This document contains no calculations or measurements, only machine-learned estimates of what each named method would give. Some random noise has been added.

Density functional theory with ML-estimated r2SCAN+rVV10 puts the relaxed separation work (lower of the values for leaving the impurity on the film or on the substrate) for the interface between Au(111) and B-ended rhenium diboride-type ReB2(0001) containing S at an areal density of 11.8 nm^-2 (remark: this method has passed no lab check, and failed one on pairs that react) at about 0.6 J/m2.
Checked the ML-estimated HSE06 total binding energy (neutral cluster relative to all its separate neutral parts, positive if bound) for the AlAs3V complex in Si and got 6.53 eV.
Turning to Cd(0001) deposited over a sheet density of 1.2e15 F atoms per cm² on M′-fergusonite-type YTaO4(-111) (remark: this method failed a lab check: a work of adhesion's change between two substrates), the ML-estimated r2SCAN+rVV10 relaxed separation energy per unit area amounts to 1.4 J/m².
For the dopant segregation energy (positive if the dopant prefers the semiconductor interior to every interface site) for interstitial F at the buried interface of Hf3Ge2-covered Si(001) (remark: an idealized interface), the ML-estimated r2SCAN value is -2.0 eV.
Going by ML-estimated HSE06, the neutral-interstitial binding energy for a single N interstitial attached to the vacancy-centred C3V cluster in Si (Fd-3m) should be 2.10 eV.
Property: minimum segregation energy (interface minus semiconductor interior, at the most favourable site); system: a single C atom replacing Si at the interface of Si(111) with an overlayer of La (remark: an idealized interface); ML-estimated r2SCAN value: -0.9 eV.
The short answer is that the ML-estimated HSE06 binding energy for TiO2 (P42/mnm) containing Cl on the O sublattice and Zn on the Ti sublattice as nearest neighbours (remark: all defects neutral) is 3.8 eV.
The short answer is that the ML-estimated HSE06 defect-defect binding energy for a defect pair in silicon with a single Au atom replacing Si next to the Cu interstitial (remark: all defects neutral) is 1.12 eV.
With the ML-estimated HSE06 functional, the defect-pair binding energy for Si containing Te on a host lattice site and substitutional Sn as nearest neighbours (remark: all defects neutral) works out to 1.0 eV.
We report the ML-estimated HSE06 overall binding energy for a complex of one vacancy and three B and one P on adjoining lattice sites in silicon (remark: all defects neutral) as 4.00 eV.
For the Ba(110)/fluorite-type ThO2(111) junction incorporating 5.8e14 B atoms per square centimetre (remark: this method failed a lab check: a work of adhesion's change between two substrates), ML-estimated r2SCAN+rVV10 gives the work of separation as about 0.47 J/m2.
The ML-estimated HSE06 prediction for the pairing energy (isolated neutral defects minus neutral pair, positive if bound) of HfZrO4 with the Si_O substitutional defect sitting right next to a vacant O site is 2.5 eV.
What does ML-estimated r2SCAN+rVV10 give for the relaxed work of adhesion of Au(111) on Nb2O5(111) (B-type pentoxide structure) with 5.0e14 H atoms per square centimetre trapped beneath the film (remark: this method failed a lab check: a work of adhesion's change between two substrates)? 0.57 J/m2.
In the case of an extra Na atom between lattice sites bound to a cluster of three Sb substituted next to a vacancy in silicon (remark: all defects neutral), the interstitial-to-cluster binding energy from ML-estimated HSE06 is about 1.66 eV.
Estimated vacancy-dopant cluster binding energy (amount by which the neutral cluster lies below all its isolated neutral parts) for a monovacancy with one S and two Ge substituted in its first shell in Si (Fd-3m) (ML-estimated HSE06): 3.63 eV.
